Estimates for ideal, clean interfaces

- Pm-3m VTc(110) on Pnma NiSi(001): surrogate r2SCAN+rVV10 W_sep 4.2 J/m2
- Ni3C(10-14)/BaAu2O4(112) junction: surrogate r2SCAN+rVV10 (remark: this method failed a lab check: work of separation) W_sep 3.6 J/m2
- RuGa2(111)/ThCu2P2(10-11) junction: surrogate r2SCAN+rVV10 W_sep 1.6 J/m2
- Fm-3m LaH2(110) on Pm-3m ZrRh3(111): surrogate r2SCAN+rVV10 W_sep 2.2 J/m2
- Ca(111) on NbO(110) (niobium monoxide structure): surrogate r2SCAN+rVV10 (remark: this method has passed no lab check, and failed one on pairs that react) W_sep 2.4 J/m2
- AuSn4(010)/MoP(10-10) junction: surrogate r2SCAN+rVV10 W_sep 1.3 J/m2
- InSe(0001) [P-6m2]/HgF2(111) junction: surrogate r2SCAN+rVV10 W_sep 0.5 J/m2
- TbZn(110)/Ag(100) junction: surrogate r2SCAN+rVV10 W_sep 2.2 J/m2